Estimates, from a fitted model

For each compound: ML-estimated formation enthalpy [eV/atom]; ML-estimated thermal conductivity κ [W/m·K]; ML-estimated compression modulus [GPa]; ML-estimated Debye temperature [K]; ML-estimated average volume per atom [Å^3]
Co0.97Pt1.03 | -0.12 80 230 317 13.30
Cs3SbO4 | -1.82 1.01 28.9 169 24.5
IF3 | -1.33 1.14 13.5 174 17.30
InCl3 (indium trichloride) | -1.40 1.69 13.4 166 26.5
RbAlCl4 | -2.09 0.77 11.0 166 30.5
Sr3Si4 | -0.47 4.26 49.2 331 26.4
LiBiI4O12 | -0.65 0.90 37.5 231 15.00
Eu3Bi2CCl8 | -1.83 0.66 28.1 162 27.4